Note: every value here is a machine-learned estimate of the named method's result; none was calculated or measured. Some random noise has been added.

With the ML-predicted r2SCAN functional, the dopant segregation energy (best interface site relative to the semiconductor interior, negative if the interface is preferred) for a single P atom replacing Si in the interfacial region of Ta2AlC (MAX phase)/Si(111) (remark: an idealized interface) works out to -1.00 eV.
For reference, the ML-predicted HSE06 binding energy (neutral pair relative to its separate neutral parts, positive if bound) for the O interstitial in the first coordination shell of the Cr interstitial in BeO is about 5.14 eV.
We consider the complex formed when the Mn interstitial joins a vacant site bordered by two Sb in substitutional positions in silicon, for which the ML-predicted HSE06 incremental binding energy (separate cluster and interstitial minus the combined complex, all neutral) is 2.7 eV.
Within ML-predicted HSE06, the pairwise binding energy for interstitial Zr paired with one N atom in an interstitial position at nearest-neighbour distance in InGaZnO4 (remark: all defects neutral) comes to about 3.6 eV.
ML-predicted r2SCAN | one Bi atom in place of a host Si atom at the plane of contact between Zr5Si3 and Si(111) (remark: an idealized interface) | segregation energy (minimum dopant energy over interface sites minus its energy within the semiconductor) | -0.6 eV
ML-predicted HSE06 complex binding energy (sum of the two neutral formation energies minus that of the neutral pair) for one H atom in place of a host O atom adjacent to a single Cu atom replacing Sn in SnO2: about 1.7 eV.
ML-predicted r2SCAN relaxed work of separation (cost per unit area of detaching the film, with the impurity on the more favourable face) for a layer of Ag(111) on a substrate of Ca-ended CaSnO3(010) (orthorhombic perovskite structure) with N impurities at 2.1e14 cm⁻² sandwiched between them (remark: not checked against measurements): 0.64 J/m2.
Result for the vacancy-dopant cluster Be4V in germanium with interstitial B attached (remark: all defects neutral), ML-predicted HSE06 level, incremental interstitial binding energy: 2.1 eV.
Modelling a pair of adjacent defects in InGaZnO4 (P2/m) comprising the Si_Ga substitutional defect and a single Br atom replacing O (remark: all defects neutral) with ML-predicted HSE06, one finds that the defect-pair binding energy is about 0.3 eV.
Applied to As on the Si sublattice at an interface site in the HfGe/Si(001) stack (remark: an idealized interface), ML-predicted r2SCAN gives the segregation energy (dopant energy at the best interface site minus that inside the semiconductor) as about -0.5 eV.
Turning to a defect pair in germanium with S at an interstitial site next to a single W atom replacing Ge (remark: all defects neutral), the ML-predicted HSE06 pair binding energy amounts to about 1.1 eV.
Going by ML-predicted HSE06, the defect-pair binding energy for the C-on-Si substitution directly beside substitutional In in Si (Fd-3m) (remark: all defects neutral) should be about 0.7 eV.
In this work, the film-substrate work of separation (including relaxation, with the impurity remaining on the surface where it is more stable) for Re(0001) on Pb-ended PbTiO3(100) (tetragonal perovskite structure) with Mn impurities at 1.3e15 cm⁻² trapped beneath the film (remark: this method failed a lab check: a work of adhesion's change between two substrates) at the ML-predicted r2SCAN+rVV10 level is 2.3 J/m2.
We report the ML-predicted HSE06 interstitial detachment energy (cost of moving the added interstitial far from the cluster, all species neutral) for the Pt interstitial attached to the C2V cluster in silicon as 4.22 eV.
Property: pair binding energy; system: a pair of adjacent defects in InGaAs2 (P-4m2) comprising the Ag interstitial and Mg substituting for Ga (remark: all defects neutral); ML-predicted HSE06 value: 1.3 eV.
With exchange and correlation described by ML-predicted r2SCAN, the impurity-modified work of separation for the W(110)/WC-ended W2C(110) (ζ-Fe2N structure) junction incorporating C at 0.41 monolayer coverage (remark: not checked against measurements) is about 4.11 J/m².
ML-predicted HSE06 puts the interstitial-to-cluster binding energy for the defect in germanium made by adding the Ti interstitial to a vacancy decorated with four In on adjacent substitutional sites (remark: all defects neutral) at 1.6 eV.
